Machine-learning estimates, not calculations

formula, case, functional, remark, result
ZnSe, "Lu on Zn moving with a neighbouring V_Zn with charge -1, zinc-blende", ML-estimated HSE06, -, hopping barrier for long-range diffusion 1.6 eV
LaAlO3, "Cl interstitial, q = +3, rhombohedral", surrogate r2SCAN, -, migration barrier 1.95 eV
alpha-quartz SiO2, C on Si's site next to interstitial Li, ML-predicted HSE06, -, binding energy (positive if they attract) (Fermi level at mid-gap) 0.23 eV
α-Al2O3, Sn occupying one Al site and a single F atom replacing O side by side, ML-predicted HSE06, shallow levels aren't counted, thermodynamic 0/-2 level above the valence band 7.22 eV